# A fitted model's guesses for known or invented materials (not first-principles results)

ML-r2SCAN run on Mn2Co2Ni3 in C2/m, (131) facet finished: specific surface energy = 2.09 J/m2
ML-r2SCAN+rVV10 run on LiCdPSe4 in I-4, (102) surface finished: specific surface energy = 0.40 J/m2
ML-r2SCAN+U run on CdHfBr6 in R3, (0001) surface finished: specific surface energy = 0.03 J/m2
ML-PBEsol run on CaMgTcC2 in Pnma, (010) facet finished: specific surface energy = 1.25 J/m2
ML-r2SCAN run on Ni5RuRh6 in Cmmm, (081) facet finished: specific surface energy = 2.24 J/m2
ML-r2SCAN+rVV10 run on Be8Si7GeSb7As8P in R3m, (10-17) facet finished: specific surface energy = 1.05 J/m2
ML-r2SCAN run on NiCo4S8 in F-43m, (110) surface finished: specific surface energy = 0.69 J/m2
ML-PBEsol run on Ta3V12Te16S8 in Pm, (201) surface finished: specific surface energy = 0.40 J/m2